Machine-learning estimates, not calculations

cubic In2O3, Ni on In's site next to Ti on In's site / estimated HSE06 (remark: shallow levels aren't counted) / +2/+1 charge-state transition energy above the VBM 0.52 eV
zinc-blende GaP, F_P-V_P pair / surrogate HSE06 (remark: shallow levels aren't counted) / -1/-2 ionization level above the VBM 2.05 eV
monoclinic Ga2O3, complex of a single Mo atom replacing Ga and the Cl-on-O substitution at nearest-neighbour separation / surrogate HSE06 (remark: shallow levels aren't counted) / location of ε(+4/+3) above the valence band edge 1.02 eV
HfZrO4 (Pc), Al substituting for Zr paired with Be in place of one Zr atom, an ordered alloy / estimated HSE06 (remark: shallow levels aren't counted) / -1/-3 thermodynamic level (from VBM) 1.81 eV
Si2N2O (Cmc21), Ca_Si substitutional defect with substitutional Mo on the Si site as its nearest neighbour / surrogate HSE06 (remark: shallow levels aren't counted) / ε(+1/0) − E_V 1.17 eV
HfO2 (Pca21), Al_Hf-O_i pair / ML-HSE06 (remark: shallow levels aren't counted) / ε(+2/+1) − E_V 0.69 eV
h-BN, nearest-neighbor pair of a Be atom at an interstitial site and S on the N site / estimated HSE06 (remark: shallow levels aren't counted) / +1/0 level relative to the VBM 4.8 eV
α-quartz SiO2, first-neighbour pair formed by interstitial F and a single Re atom replacing Si / ML-predicted HSE06 (remark: shallow levels aren't counted) / position of the -1/-2 level above the VBM 7.28 eV
zinc-blende AlAs, Sb on Al's site next to interstitial Li / ML-predicted HSE06 (remark: shallow levels aren't counted) / energy of the +2/+1 transition above the valence band top 0.78 eV
monoclinic ZrO2 (P21/c), Ag_Zr-H_i pair / surrogate HSE06 (remark: shallow levels aren't counted) / location of ε(+2/+1) above the valence band edge 0.19 eV
α-Al2O3, Cu on Al's site next to Ga on Al's site / ML-HSE06 (remark: shallow levels aren't counted) / E(+1/0) − E_VBM 0.61 eV
cubic CdTe, Ca at a site normally held by Cd with a single Be interstitial as its nearest neighbour / ML-HSE06 (remark: shallow levels aren't counted) / thermodynamic charge transition level (+2/0) from the valence band 1.5 eV
2H-WSe2, interstitial Co next to interstitial Fe / ML-predicted HSE06 (remark: shallow levels aren't counted) / ε(+2/+1) above the valence band maximum 0.8 eV
crystalline InGaZnO4, with Ga and Zn ordered in rows, single Ge atom replacing In immediately neighbouring Re on the Zn sublattice / surrogate HSE06 (remark: shallow levels aren't counted) / +4/+3 charge-state transition energy above the VBM 1.46 eV
tetragonal SrTiO3, nearest-neighbour pair of substitutional Cu on the Ti site and interstitial N / ML-estimated HSE06 (remark: shallow levels aren't counted) / E(+1/0) − E_VBM 1.28 eV
zinc-blende GaSb, interstitial Cl with a single Ca atom replacing Ga as its nearest neighbour / ML-predicted HSE06 (remark: shallow levels aren't counted) / ε(0/-2) referenced to the valence band edge 0.61 eV